Estimates, from a fitted model

For each compound: ML-estimated volume per atom [Å³/atom]; ML-estimated bulk modulus [GPa]; ML-estimated formation energy [eV/atom]; ML-estimated room-temperature thermal conductivity [W/(m K)]; ML-estimated highest zone-center phonon frequency [cm⁻¹]
Cs2TeSiO5, 19.91 27.9 -2.17 1.01 973
GaBiTeCl4, 30.8 18.1 -1.02 0.57 356
HfTl2SnSe4, 27.6 33.8 -0.78 0.52 198
NdNbSb, 24.4 87 -0.80 6.6 211
EuHoS2O, 19.55 91 -2.81 2.32 442
DyGe2Pd2, 17.92 122 -0.82 21.9 262
LiBH3Hf2NF4, 10.86 63 -2.24 1.79 1942
Rb2NaBiCl6, 30.5 19.5 -1.73 0.51 261